Estimated by a model fitted to DFT

formula  method  remark  ideal work of separation [J m⁻²]
film of LaMg3(100) on TiAlN2(110) [rock salt (100)]  ML-r2SCAN+rVV10  -  1.02
film of Co2AlSi2(0001) on Nb3Te(110)  ML-r2SCAN+rVV10  -  4.54
Im-3m K(110) on Pbcn Rh2O3(100)  ML-r2SCAN+rVV10  this method failed a lab check: work of separation  1.17
film of Ti9Se2(010) on TaS3(10-2)  ML-r2SCAN+rVV10  -  1.96
I41md NbP(103) on P-3m1 SnS2(0001)  ML-r2SCAN+rVV10  this method failed a lab check: work of separation  0.33
film of TiB2(10-12) on NbAs2(20-1)  ML-r2SCAN+rVV10  -  3.07
film of Ti9Se2(010) on In(110)  ML-r2SCAN+rVV10  -  1.84
I41/amd Mo2N(100) on P4/nmm AgLaOS(001)  ML-r2SCAN+rVV10  this method failed a lab check: work of separation  1.83
film of Cu6Sn5(001) on CsGeI3(11-20)  ML-r2SCAN+rVV10  this method failed a lab check: work of separation  0.42
Fm-3m Cu(110) on R3m RbIO3(11-20)  ML-r2SCAN+rVV10  this method failed a lab check: work of separation  1.01
film of MgS(100) on La3TaO7(001)  ML-r2SCAN+rVV10  -  1.22
TiO2(110) (rutile structure)/Pt3Sn(111) interface  ML-r2SCAN+rVV10  this method failed a lab check: a work of adhesion's change between two substrates  0.88
film of Pd3S(110) on LaSb(100)  ML-r2SCAN+rVV10  -  2.09
film of In(110) on Ho2O2Se(01-11)  ML-r2SCAN+rVV10  this method failed a lab check: work of separation  0.71
film of LuN(100) on LaRhO3(110)  ML-r2SCAN+rVV10  -  1.96
I4/mmm SrGa4(112) on Pm-3m TlCl(100)  ML-r2SCAN+rVV10  this method failed a lab check: work of separation  0.36
film of Nb5N6(10-10) on LiBr(100)  ML-r2SCAN+rVV10  this method failed a lab check: work of separation  0.97
Ta-terminated TaN(0001) (ε-TaN structure)/Y(0001) interface  ML-r2SCAN+rVV10  this method has passed no lab check, and failed one on pairs that react  4.13
film of BeTe(100) on NaCl(100)  ML-r2SCAN+rVV10  -  0.49
film of cubic La(111) on Mg2Sn(110)  ML-r2SCAN+rVV10  this method failed a lab check: work of separation  1.64
film of NbP(101) on YOF(01-12)  ML-r2SCAN+rVV10  this method failed a lab check: work of separation  0.92
R-3m Bi(0001) on Im-3m Mo(111)  ML-r2SCAN+rVV10  -  2.14
film of HfRu(100) on LaSF(001)  ML-r2SCAN+rVV10  this method failed a lab check: work of separation  2.08
film of TaO2(110) on LiF(100)  ML-r2SCAN+rVV10  this method failed a lab check: work of separation  0.77